BaPd$_5$In$_2$ [Immm] by ML-r2SCAN → unscreened plasma frequency 4.1 eV
NbPt$_5$In$_4$ [Pmmm] by ML-r2SCAN → unscreened plasma frequency 5.2 eV
Ta$_4$BeB$_7$ [P6$_3$/mmc] by ML-r2SCAN, from the Fermi surface → average plasma frequency 5.5 eV
GeAu$_4$Al$_8$Si [I4/mmm] by ML-r2SCAN → unscreened plasma frequency 4.8 eV
CuNiTe$_3$ [Cmc2$_1$] by ML-r2SCAN+rVV10 → unscreened plasma frequency 3.3 eV
Cu5O4F [Pma2] by ML-r2SCAN → unscreened plasma frequency 1.1 eV
Mn$_2$Ag$_3$Pt$_3$ [Pmmm] by ML-r2SCAN → unscreened plasma frequency 4.8 eV
Ni$_3$Zn$_4$ [P6$_3$/m] by ML-r2SCAN → unscreened plasma frequency 5.0 eV
La6Al11Si9Ge [P-4] by ML-r2SCAN → unscreened plasma frequency 3.4 eV
Y2MgPt2 [P4/mbm] by ML-r2SCAN → unscreened plasma frequency 4.1 eV
Ge$_2$Ta$_4$N$_3$ [P$\bar{6}$m2] by ML-r2SCAN → ħω_p (r²SCAN) 4.4 eV
Mg$_5$Ni$_2$Ga$_2$ [C2/m] by ML-r2SCAN → unscreened plasma frequency 4.7 eV
Hg2ZnAl3 [Cm] by ML-r2SCAN → unscreened plasma frequency 7.5 eV
PdSrCu2 [P-6m2] by ML-r2SCAN+rVV10 → unscreened plasma frequency 5.3 eV
Ca$_3$LaYFe$_3$Pt$_{18}$ [C2/m] by ML-r2SCAN → unscreened plasma frequency 2.7 eV
Cr$_4$CoGePt$_2$ [C2] by ML-r2SCAN → unscreened plasma frequency 2.0 eV